These calculated values have been blurred a little, so none is exact

Calculations on the Al_Si substitutional defect adjacent to one Ti atom in place of a host Si atom in β-Si3N4 with approximate HSE06 yield a binding energy, neutral complex from neutral partners of -0.2 eV. With approximate HSE06, we obtain for I on the Te site paired with a vacant Cd site in zinc-blende CdTe a E_B (neutral) of 1.4 eV. With approximate r2SCAN, we obtain for Mg hopping via vacancies in ZnTe in F-43m (zinc-blende, on Zn's site, paired with a vacancy of Zn, charge -2) a migration enthalpy (in all three dimensions) of 1.52 eV. Calculations on Al on C's site next to Mg on C's site in diamond with approximate HSE06 yield a binding energy for Al_C(0) + Mg_C(+1) → Al_C–Mg_C(+1) of 3.8 eV. Calculations on Nb on the Zr site next to an extra, interstitial F atom in monoclinic ZrO2 in P21/c with approximate HSE06 (remark: Nb_Zr–F_i can rearrange into a lower defect; F_i can rearrange into a lower defect) yield a stabilization energy of the pair in Nb_Zr(+1) + F_i(-1) → Nb_Zr–F_i(0) of 0.08 eV. With approximate HSE06, we obtain for the F_O-W_Hf pair in HfZrO4 in Pc (an ordered alloy) a transition level for 0/-1 relative to the VBM of 4.24 eV. Calculations on one N atom in place of a host O atom with the F-on-O substitution as its nearest neighbour in B1 MgO with approximate HSE06 (remark: F_O–N_O(+4) may not be converged) yield a distance of the +4/+2 level below the conduction band of 6.28 eV. With approximate r2SCAN, we obtain for Ta interstitial carrying total charge +3 in wurtzite ZnO (remark: In r2SCAN a form with the displaced host atom further from the guest, or the host further rearranged, lies up to 0.6 eV below the lowest compact form; In r2SCAN, at the highest saddle, a mostly filled level lies 0.18 eV above the host's conduction edge, so with that method's gap the defect may not hold this charge there) a rate-limiting migration barrier (within the (0 0 1) plane) of 1.92 eV. With approximate HSE06, we obtain for a single N atom replacing P in the first coordination shell of a single In vacancy in zinc-blende InP (remark: N_P–v_In(+1) can rearrange into a lower defect; the host may rearrange around N_P–v_In(+1); N_P–v_In can rearrange into a lower defect; v_In(0) can rearrange into a lower defect; the host may rearrange around v_In(0); v_In can rearrange into a lower defect) a pair binding energy (N_P(0) + v_In(0) + h⁺ → N_P–v_In(+1)) of 0.95 eV. Calculations on the Li interstitial [+1] in GaSb (zinc-blende) with approximate r2SCAN yield a hopping barrier for long-range diffusion (in all three dimensions) of 0.65 eV. With approximate HSE06, we obtain for a nearest-neighbor pair of a Li interstitial and Lu on the Hf site in monoclinic HfO2 (remark: some electrons of Lu_Hf–Li_i(-2) may be the host's own; some electrons of Li_i(-1) may be the host's own) a binding energy (positive if they attract) (Fermi level at the conduction band's bottom) of 0.02 eV. With approximate HSE06, we obtain for the nearest-neighbour pair of Al substituting for Ga and the V_O defect in crystalline InGaZnO4, with Ga and Zn ordered in rows a binding energy for all-neutral constituents of -0.36 eV. With approximate HSE06, we obtain for Mg on the Ga sublattice in the first coordination shell of Ca on the Ga sublattice in β-Ga2O3 a binding energy (positive if they attract) (Ca_Ga(-1) + Mg_Ga(0) → Ca_Ga–Mg_Ga(-1)) of 0.64 eV. Calculations on mobile interstitial O [0] in BN in P63/mmc (hexagonal) with approximate r2SCAN yield a rate-limiting migration barrier (within the (0 0 1) plane) of 1 eV. With approximate r2SCAN, we obtain for tellurium hopping via vacancies in SiC in P63mc (4H, on Si's site, paired with a vacancy of Si, charge -2) a diffusion barrier (within the (0 0 1) plane) of 4.61 eV. Calculations on the Zn_Sn-Zn_Sn complex in cassiterite (SnO2) with approximate HSE06 (remark: the host may rearrange around Zn_Sn–Zn_Sn(0); the host may rearrange around Zn_Sn–Zn_Sn(-1)) yield a (0/-1) level measured from the valence band maximum of 0.82 eV. Calculations on a single C atom replacing Ga immediately neighbouring a single Mn atom replacing Ga in wurtzite GaN in P63mc with approximate HSE06 yield a binding energy of the +1 complex of -0.03 eV. With approximate HSE06, we obtain for interstitial H next to F at a site normally held by O in wurtzite BeO a binding energy (attraction positive) for F_O(+1) + H_i(-1) → F_O–H_i(0) of 1.32 eV. With approximate r2SCAN, we obtain for the 0 state of vacancy-assisted C on O sites (with V_O) in quartz-type GeO2 (unpaired electrons: 2) an energy barrier for diffusion (excluding formation) (in all three dimensions) of 3.24 eV. With approximate HSE06, we obtain for interstitial Au atoms carrying total charge +1 in SiGe in F-43m (ordered zinc-blende) a long-range migration barrier (in all three dimensions) of 0.57 eV. With approximate HSE06, we obtain for a nearest-neighbor pair of a scandium atom occupying an aluminum site and beryllium in place of one aluminum atom in wurtzite AlN a binding energy of the pair in charge state 0 of -0.35 eV. Calculations on Si occupying one Y site immediately neighbouring the O vacancy in cubic Y2O3 with approximate HSE06 yield an equilibrium binding energy at mid-gap of 0.61 eV. Calculations on La on Al's site next to Y on Al's site in α-Al2O3 in R-3c with approximate HSE06 (remark: some electrons of La_Al–Y_Al(-2) may be the host's own) yield a binding energy (Fermi level at the conduction band's bottom) of 0.15 eV. Calculations on one Mg atom in place of a host Sc atom next to F on the O sublattice in bixbyite Sc2O3 with approximate HSE06 (remark: a level of F_O–Mg_Sc(-2) may be missing) yield a transition level below conduction band (0/-2) of 0.36 eV.